# Properties predicted by machine learning for real and hypothetical materials

With ML-r²SCAN+rVV10 with HSE06 band edges, we obtain for the LaOF(101)/TlInTe₂(110) interface a valence offset (film less substrate) of -2.60 eV.

With ML-DFT (r2SCAN), we obtain for Ni₈Sn₁₆Te₃Se (R3̄m, no. 166) an estimated band gap of 0.00 eV.

Calculations on LaSi on 4H-SiC(0001) with ML-DFT (r2SCAN) yield an interface energy of 1.82 J/m².

With ML-DFT (r2SCAN), we obtain for amorphous Ta58Sb25Al17 oxide (remark: a learned potential made the glass) a formation energy of -2.70 eV/atom.

With ML-DFT (r2SCAN), we obtain for a neutral C vacancy in PrNiC2 (Amm2) (C-rich) a defect formation energy of 1.62 eV.

Calculations on a Pb(111)/rock salt-type KCl(110) stack with ML-r²SCAN+rVV10 (remark: this method failed a lab check) yield a work of separation of 0.24 J/m².

Calculations on the (101̄) surface plane of niobium iridium telluride Nb₂IrTe₆ (C2/m, no. 12) with an ML model of the study of adsorption in HSE06+D4 (starting from r²SCAN's structures) yield an adsorption energy of H by HSE06+D4 of 0.01 eV.

Calculations on Ir and Fe on each other's sites in Fe3Ir (Fm-3m) (charge: 0) with ML-DFT (r2SCAN) yield an energy to exchange two nearby atoms of 0.17 eV.

Calculations on In0.3125Ga0.6875As0.625P0.375/InSb on InP(001) with ML-HSE06+SOC (remark: this method failed a lab check) yield an electron barrier from the first layer into the second of 0.17 eV.

With ML-r²SCAN with HSE06 band edges, we obtain for ScAl3 on AlGaN2(000-1) (remark: this method failed a lab check) an electron barrier of 1.63 eV.

With ML-DFT (r2SCAN), we obtain for SiO₂/HfO₂ (amorphous, oxide dipole layer with Dy/Ho = 50/50) (remark: a learned potential made the glass; this method failed a lab check; the HfO2 is largely crystalline) a threshold shift of -0.361 V.

Calculations on the BAs(110)/ScIn₃ interface with ML-DFT (r2SCAN) yield an interface energy of 0.63 J/m².